Surrogate-model predictions

With ML-estimated HSE06, we obtain for a Ti_Al substitution paired with a C_i interstitial in wurtzite AlN in P63mc a pair binding energy at total charge +3 of -0.94 eV.
With ML-predicted HSE06, we obtain for Mg substituting for Si paired with one K atom in place of a host C atom at nearest-neighbour distance in 4H-SiC in P63mc a binding energy associated with K_C(+3) + Mg_Si(0) → K_C–Mg_Si(+3) of 3.25 eV.
Calculations on a complex of a Ga vacancy and a Fe atom at an interstitial site in zinc-blende GaP with ML-estimated HSE06 yield a binding energy (positive if they attract) (v_Ga(0) + Fe_i(+1) → v_Ga–Fe_i(+1)) of 1.08 eV.
Calculations on an extra C atom between lattice sites next to one O atom in an interstitial position in α-Al2O3 with ML-HSE06 (remark: shallow levels aren't counted) yield a thermodynamic charge transition level (0/-1) from the valence band of 4.56 eV.
With surrogate HSE06, we obtain for the As_Ga-Li_i complex in monoclinic Ga2O3 (remark: shallow levels aren't counted) a transition level below conduction band (+3/+1) of 1.7 eV.
With ML-HSE06, we obtain for the first-neighbour pair formed by substitutional W on the Hf site and a single Be interstitial in baddeleyite-type HfO2 (remark: shallow levels aren't counted) a thermodynamic +2/+1 level above the valence band of 4.2 eV.
Calculations on mobile interstitial Sn [0] in GaSb (zinc-blende) with ML-r2SCAN yield a hopping barrier for long-range diffusion of 0.82 eV.
With ML-predicted HSE06, we obtain for interstitial Mn beside substitutional Ba on the Zr sublattice in monoclinic ZrO2 (remark: shallow levels aren't counted) a transition level for +4/+3 relative to the VBM of 0.57 eV.
Calculations on Hf on W's site next to interstitial vanadium (V, which isn't a vacancy) in 2H-WS2 in P63/mmc with surrogate DFT-HSE06 (remark: shallow levels aren't counted) yield a charge-state transition level (+/0) referenced to the VBM of 0.08 eV.
With ML-estimated HSE06, we obtain for one O atom in an interstitial position with the Cr interstitial as its nearest neighbour in wurtzite ZnO in P63mc (remark: shallow levels aren't counted) a +3/+2 charge-state transition energy above the VBM of 0.5 eV.
Calculations on one F atom in place of a host N atom immediately neighbouring the Si_B substitutional defect in cubic BN with ML-estimated HSE06 yield a E_B (neutral) of 2.91 eV.
With surrogate r2SCAN, we obtain for Cr migration by the vacancy mechanism in Si in Fd-3m (diamond-cubic, on Si's site, paired with a vacancy of Si, charge +1) an activation energy for migration of 1.47 eV.
Calculations on a complex of C replacing a Ti atom and substitutional In on the Sr sublattice in tetragonal SrTiO3 in I4/mcm with ML-predicted HSE06 yield a pair binding energy (C_Ti(-2) + In_Sr(0) → C_Ti–In_Sr(-2)) of 0.24 eV.
With surrogate HSE06, we obtain for a nearest-neighbor pair of oxygen substituting for nitrogen and magnesium in place of one silicon atom in sinoite (Si2N2O) (remark: shallow levels aren't counted) an energy of the +1/0 transition below the conduction band bottom of 6.02 eV.
Calculations on Ba in place of one Hf atom beside B replacing a Zr atom in HfZrO4 in Pc (an ordered alloy) with estimated HSE06 (remark: shallow levels aren't counted) yield a +1/0 level relative to the VBM of 0.85 eV.
Calculations on C_O with a neighbouring V_O carrying total charge -2 in hexagonal La2O3 with ML-predicted r2SCAN yield a long-range migration barrier of 2.35 eV.
With ML-r2SCAN, we obtain for the +3 state of mobile interstitial I in zinc-blende ZnS a hopping barrier for long-range diffusion of 1.14 eV.
With ML-estimated HSE06, we obtain for a complex of a Li interstitial and an O atom at an interstitial site in diamond an equilibrium binding energy at the valence band's top of 1.48 eV.
Calculations on migration of interstitial silicon in BAs in F-43m (zinc-blende, charge -2) with estimated HSE06 yield an activation energy for migration of 1.59 eV.
Calculations on a nearest-neighbor pair of an extra, interstitial copper atom and interstitial copper in wurtzite BeO with surrogate HSE06 yield a complex binding energy, Cu_i(-1) + Cu_i(0) → Cu_i–Cu_i(-1) of 1.7 eV.
Calculations on a C atom at an interstitial site beside a Li atom occupying a Mg site in MgO in Fm-3m with estimated HSE06 (remark: shallow levels aren't counted) yield a position of the -2/-3 level above the VBM of 5.95 eV.
With ML-HSE06, we obtain for the F_O-Li_Sc pair in bixbyite Sc2O3 a binding energy (Fermi level at the conduction band's bottom) of 0.29 eV.
With surrogate HSE06, we obtain for a nearest-neighbor pair of a Ta atom occupying a Hf site and substitutional Al on the Hf sublattice in zircon-type HfSiO4 a reaction energy gain for Al_Hf(-1) + Ta_Hf(0) → Al_Hf–Ta_Hf(-1) of 0.06 eV.
Calculations on the Cl_i defect as a nearest neighbour of Sn substituting for Ga in zinc-blende GaAs with ML-predicted HSE06 (remark: shallow levels aren't counted) yield a (+2/0) level measured from the valence band maximum of 0.34 eV.